{"formula": "BaSrTa2V2O12", "sg": "P21/c", "xc": "ML-r2SCAN and HSE06", "electronic permittivity": 3.74}
{"formula": "PbRhPuO6", "sg": "P-31c", "xc": "ML-HSE06 hybrid DFT", "electronic permittivity": 7.39}
{"formula": "Lu₃TaO₇ (lutetium tantalum oxide)", "sg": "No. 38", "xc": "ML-r2SCAN meta-GGA", "electronic permittivity": 4.25}
{"formula": "Th4I3Cl4F9", "sg": "P3m1", "xc": "ML-r2SCAN and r2SCAN+rVV10", "electronic permittivity": 3.63}
{"formula": "MgAl2SnN4", "sg": "I-42m", "xc": "ML-r2SCAN meta-GGA", "electronic permittivity by r2SCAN": 4.88}
{"formula": "MgCe₂O₂Se₂", "sg": "No. 137", "xc": "ML-r2SCAN+U and HSE06", "electronic permittivity": 5.16}
{"formula": "Sc₃AlSe₆ (scandium aluminum selenide)", "sg": "No. 36", "xc": "ML-r2SCAN and r2SCAN+rVV10", "electronic permittivity": 8.2}
{"formula": "CdZn₃Te₄ (cadmium zinc telluride)", "sg": "No. 215", "xc": "ML-r2SCAN meta-GGA", "electronic permittivity": 7.75}
{"formula": "CoN₄H₁₀V₂O₈", "sg": "No. 2", "xc": "ML-HSE06 hybrid DFT", "electronic permittivity": 3.17}
{"formula": "Cu2ZnGeS4", "sg": "I-42m", "xc": "ML-r2SCAN and r2SCAN+rVV10", "electronic permittivity": 8.0}
{"formula": "Sr₉Ca₄Hf₄O₃₃ (strontium calcium hafnium oxide)", "sg": "No. 166", "xc": "ML-r2SCAN meta-GGA", "electronic permittivity by r2SCAN": 3.41}
{"formula": "AgAlOS", "sg": "Cc", "xc": "ML-r2SCAN meta-GGA", "electronic permittivity": 4.66}
{"formula": "Ca₄Ba₄Ni₃Cl₂₂ (calcium barium nickel chloride)", "sg": "No. 215", "xc": "ML-HSE06 hybrid DFT", "electronic permittivity": 2.92}
{"formula": "CsBaF3", "sg": "R3c", "xc": "ML-HSE06 hybrid DFT", "electronic permittivity": 2.11}
{"formula": "CdMg₂SSe₂", "sg": "No. 36", "xc": "ML-B3LYP", "electronic permittivity": 4.47}
{"formula": "Ge₂AgS₃", "sg": "No. 2", "xc": "ML-HSE06 hybrid DFT", "electronic permittivity": 7.12}
{"formula": "SrNa2Se2", "sg": "P-3m1", "xc": "ML-r2SCAN and r2SCAN+rVV10", "electronic permittivity": 4.11}
{"formula": "AgCrHfS4", "sg": "Cm", "xc": "ML-r2SCAN meta-GGA", "electronic permittivity by r2SCAN": 8.7}
{"formula": "LiBaCaBiSe", "sg": "P63mc", "xc": "ML-r2SCAN meta-GGA", "electronic permittivity by r2SCAN": 7.53}
{"formula": "HfNF", "sg": "No. 59", "xc": "ML-r2SCAN and r2SCAN+rVV10", "electronic permittivity": 4.77}
{"formula": "rubidium aluminum molybdate (RbAlMo₂O₈)", "sg": "No. 164", "xc": "ML-HSE06 hybrid DFT", "electronic permittivity": 2.77}
{"formula": "CaMn₂SnO₆ (calcium manganese tin oxide)", "sg": "No. 146", "xc": "ML-HSE06 hybrid DFT", "electronic permittivity": 6.02}
{"formula": "Ba₃Hf₂MoO₉ (barium hafnium molybdenum oxide)", "sg": "No. 12", "xc": "ML-r2SCAN+U and HSE06", "electronic permittivity": 4.66}
{"formula": "AgZnGaS₃ (silver zinc gallium sulfide)", "sg": "No. 21", "xc": "ML-r2SCAN meta-GGA", "electronic permittivity": 6.00}